Neural-network predictions for materials that may not exist (not calculations)

[ML-r²SCAN+rVV10] ordered CdTe0.5S0.5 (102) surface in I-42d, tetragonal: ionization potential = 5.83 eV
[ML-r²SCAN+rVV10] FrAlSe2 in C2/c, (100) surface: ionization potential = 4.81 eV
[ML-r²SCAN] Tl3Ca2Br7 (112) surface in I4/mmm, tetragonal: ionization potential = 6.55 eV
[ML-r²SCAN] GeC (410) surface in Pbca, orthorhombic: ionization potential = 5.29 eV
[ML-r²SCAN] PbZrGeO5 (31-2) surface in C2/c, monoclinic: ionization potential = 6.42 eV
[ML-r²SCAN] Ba2La2MgTi3O12 in R-3m, (11-20) surface: ionization potential = 6.10 eV
[ML-r²SCAN+D4] InScS3 (001) surface in P2_1/m, monoclinic: ionization potential = 6.75 eV
[ML-r²SCAN+rVV10] K3Y2BiS6 in C2/m, (010) surface: ionization potential = 4.83 eV
[ML-r²SCAN] ZrGe2O6 (001) surface in C2, monoclinic: ionization potential = 8.46 eV
[ML-r²SCAN+rVV10] Rb2In6GeTe16Se2 (101) surface in P-1, triclinic: ionization potential = 4.97 eV
[ML-RPBE] BaGeSe2 (0001) surface in R-3m, rhombohedral: ionization potential = 4.73 eV
[ML-r²SCAN] InI3 (01-12) surface in R-3c, rhombohedral: ionization potential = 6.65 eV
[ML-r²SCAN] Ca2Ti3O8 in R-3m, (11-23) surface: ionization potential = 6.53 eV
[ML-r²SCAN+rVV10] CsPdSe in P21/c, (010) surface: ionization potential = 2.90 eV
[ML-r²SCAN+rVV10] Ga2Se2Te (130) surface in Imm2, orthorhombic: ionization potential = 5.84 eV
[ML-r²SCAN] Ag2Be7SnTe10 (201) surface in P-42_1m, tetragonal: ionization potential = 5.27 eV
[ML-r²SCAN+rVV10] Rb4NaTaWO4F8 (001) surface in P2_1/m, monoclinic: ionization potential = 5.75 eV
[ML-r²SCAN] Ca3SnTe4 (10-14) surface in R-3m, rhombohedral: ionization potential = 4.42 eV
[ML-r²SCAN] Hf3WN6 (111) surface in Ibca, orthorhombic: ionization potential = 5.41 eV
[ML-r²SCAN+U+rVV10] BaSO4 in Cmcm, (112) surface: ionization potential = 7.03 eV
[ML-r²SCAN] RbGeS2 (112) surface in I4/mcm, tetragonal: ionization potential = 4.40 eV
[ML-r²SCAN] BGa3N4 (102) surface in I-42m, tetragonal: ionization potential = 5.73 eV
[ML-r²SCAN+U] Ta2Mo2O11 (032) surface in P-1, triclinic: ionization potential = 8.07 eV
[ML-r²SCAN] Na6SbAsO6 (100) surface in Fmm2, orthorhombic: ionization potential = 4.06 eV